| Formula | Theory | Remark | Work of interfacial separation [J/m²] |
|---|---|---|---|
| Fm-3m NdS(100) on R-3m TlSbTe2(11-20) | ML-r2SCAN+rVV10 | this method failed a lab check | 1.1 |
| F-43m SiC(110) on P42/mnm MgF2(100) | ML-r2SCAN+rVV10 | this method failed a lab check | 1.5 |
| orthorhombic ZrGe(001) with a tetragonal CdZnTe2(100) [zincblende (110)] overlayer | ML-r2SCAN+rVV10 | this method failed a lab check | 1.0 |
| cubic Cu(100) with a cubic Ca4Al6O13(100) overlayer | ML-r2SCAN+rVV10 | this method failed a lab check | 1.0 |
| hexagonal AlN(0001)A with a cubic BaF2(111) overlayer | ML-r2SCAN+rVV10 | this method failed a lab check | 1.7 |
| I41/amd Sn(110) on I4/mcm W2B(101) | ML-r2SCAN+rVV10 | this method failed a lab check | 3.1 |
| tetragonal BaS3(001) with an orthorhombic Al4CO4(110) overlayer | ML-r2SCAN+rVV10 | this method failed a lab check | 0.8 |
| orthorhombic K2PtS2(011) with a cubic Au(100) overlayer | ML-r2SCAN+rVV10 | this method failed a lab check | 0.7 |